# Neural-network predictions for real and hypothetical materials (not calculations)

LaMnF6 (space group P-1, triclinic) by ML-r2SCAN+U shifted to the HSE06 gap → predicted onset above band gap 0.166 eV
Rb3Ge2OsIO12 (space group C2/m, monoclinic) by ML-r2SCAN shifted to the HSE06 gap → predicted onset above band gap 0.072 eV
RbPd2S3 (space group R-3m, rhombohedral) by ML-r2SCAN shifted to the HSE06 gap → predicted onset above band gap 0.044 eV
CsRbSiTeS2 (space group C2/m, monoclinic) by ML-r2SCAN+rVV10 shifted to the HSE06 gap → predicted onset above band gap 0.456 eV
Cu2SiSe3 (space group Cc, monoclinic) by ML-r2SCAN shifted to the HSE06 gap → predicted onset above band gap 0.100 eV
Y3Mn2Ta3O14 (space group R-3m, rhombohedral) by ML-r2SCAN+U shifted to the HSE06 gap → predicted onset above band gap 0.578 eV
Cs3AlP2 (space group Ibam) by ML-r2SCAN+rVV10 shifted to the HSE06 gap → predicted onset above band gap 0.469 eV
Ca3WN4 (space group C2/c) by ML-r2SCAN shifted to the HSE06 gap → predicted onset above band gap 0.162 eV